Estimated by a model fitted to DFT

Formula, Method, Remark, Work per unit area to separate the interface into two free surfaces [J/m^2]
Fd-3m MgAl2O4(110) on Pnma LaScO3(100), estimated r2SCAN+rVV10, -, 2.83
film of Zr5Si3(10-10) [P6_3/mcm] on WS2(0001) [P6_3/mmc], estimated r2SCAN+rVV10, this method failed a lab check: work of separation, 1.74
film of Fe(110) [Im-3m] on TaN(10-10) [P-62m], estimated r2SCAN+rVV10, -, 4.12
film of TbAs(100) [Fm-3m] on MoN(10-10) [P6_3mc], estimated r2SCAN+rVV10, -, 2.14